Properties predicted by machine learning (not first-principles results):

With ML-HSE06 + SOC, we obtain for the AlxGa1−xAs (x = 0.125)/AlxGa1−xP (x = 0.9375) heterojunction, pseudomorphic on Al0.625Ga0.375P(001) a predicted second layer's gap of 2.2 eV.
Calculations on the Pd_Se defect in Cu2ZnSnSe4 (I-4, no. 82) (in the growth that favours it most) with ML-r²SCAN with HSE06 band edges (remark: further charges may be stable) yield a formation energy with Fermi level at valence band top (charge -1) of 2.3 eV.
Calculations on Pb16CuHf12Ti3O48 (P1, no. 1) with ML-r2SCAN yield a magnetisation of 0.01 T.
With ML-r2SCAN, we obtain for MgCdSi2P4 (I-4, no. 82) (at 300 K) a heat capacity weighted anharmonic linewidth percent of frequency of 0.7.
Calculations on K2Cu (Pnma, no. 62) with ML-r²SCAN+rVV10 yield a vibrational free energy (1000 K) of -561 meV/atom.
Calculations on the BaS(100)/SrMg2N2(0001) interface with ML-r²SCAN+rVV10 yield a shortest distance across of 2.6 Å.
With ML-r2SCAN, we obtain for Ti4Rh3Cu (Pm, no. 6) a states at Fermi level of 0.7 per eV per atom.
Calculations on YCu3BPt2 (I4mm, no. 107) with ML-r2SCAN yield a magnetic moment of 0.00 μB/atom.